# ML estimates

Crystal & Space group & Method & Elastic constant (C11) [GPa] \\
\hline
SrAl$_{2}$As$_{2}$ & P2$_{1}$/c, No. 14 & ML-r²SCAN+rVV10 & 93 \\